Estimates for ideal, clean interfaces

## ScAlN₂(110) (Pmc2₁) [wurtzite (10-10)] on an InGaAs₂(112) (P4̄m2) [zincblende (110)] substrate
surrogate r2SCAN+rVV10 results
work of interfacial separation: 1.1 J m-2

## FePt(100) (P4/mmm) on a WN(0001) (P6̄m2) substrate
surrogate r2SCAN+rVV10 results
work of interfacial separation: 5.1 J m-2

## Cr₅B₃(112) (I4/mcm) on a HfSe₂(0001) (P3̄m1) substrate
surrogate r2SCAN+rVV10 results
remark: this method failed a lab check: work of separation
work of interfacial separation: 1.8 J m-2

## P6/mmm SrPd5(0001) on Pnma SrCaSn(100)
surrogate r2SCAN+rVV10 results
remark: this method failed a lab check: work of separation
work of interfacial separation: 2.5 J m-2

## V₆Si₅(010) (Ibam) on a WC(101̄0) (P6̄m2) substrate
surrogate r2SCAN+rVV10 results
work of interfacial separation: 4.4 J m-2

## P-31m Ta2N(0001) on P63/mmc WS2(0001)
surrogate r2SCAN+rVV10 results
remark: this method failed a lab check: work of separation
work of interfacial separation: 2.2 J m-2

## LaCuO₃(101̄4) (R3̄c) on a ZnSe(110) (F4̄3m) substrate
surrogate r2SCAN+rVV10 results
remark: this method failed a lab check: work of separation
work of interfacial separation: 1.2 J m-2

## Ir(001) on cubic perovskite-structured KTaO₃(110)
surrogate r2SCAN+rVV10 results
remark: this method failed a lab check: a work of adhesion's change between two substrates
work of separation (WoS): 1.3 J m-2

## TlCl(110) (Pm3̄m) on a LaCrO₃(100) (Pnma) substrate
surrogate r2SCAN+rVV10 results
work of interfacial separation: 0.8 J m-2

## Ce(001) on ζ-Fe2N-structured W₂C(111)
surrogate r2SCAN+rVV10 results
remark: this method has passed no lab check, and failed one on pairs that react
work of separation (WoS): 3.7 J m-2

## Ir(111) on Ta2C(01−11) (anti-CdI2 structure)
surrogate r2SCAN+rVV10 results
remark: this method has passed no lab check, and failed one on pairs that react
work of separation (WoS): 5 J m-2

## TaTe₄(100) (P4/mcc) on a RuSi(100) (P2₁3) substrate
surrogate r2SCAN+rVV10 results
remark: this method failed a lab check: work of separation
work of interfacial separation: 1.4 J m-2

## TaAs₂(201̄) (C2/m) on a La₂Si₂O₇(001) (P2₁/c) substrate
surrogate r2SCAN+rVV10 results
remark: this method failed a lab check: work of separation
work of interfacial separation: 0.7 J m-2

## Co(110) (Fm3̄m) on a CoSn₂(100) (I4/mcm) substrate
surrogate r2SCAN+rVV10 results
work of interfacial separation: 2.8 J m-2

## YIr₂(111) (Fd3̄m) on a TaSi₂(101̄0) (P6₄22) substrate
surrogate r2SCAN+rVV10 results
work of interfacial separation: 4.2 J m-2

## CuInS₂(101) (I4̄2d) on a TiNiSn(110) (F4̄3m) substrate
surrogate r2SCAN+rVV10 results
work of interfacial separation: 2 J m-2